Formula  Symmetry  Functional  Shear modulus [GPa]
Ti4Sc2Ca6O17  P1, triclinic  ML-r²SCAN  91